Task: estimate the ML-DFT (r2SCAN) result for the amorphous SiO₂/HfO₂ interface modified by an oxide layer of 75 at.% Ce and 25 at.% P on a cation basis (remark: a learned potential made the glass; this method failed a lab check; the HfO2 is largely crystalline).
Answer: ΔVth -0.562 V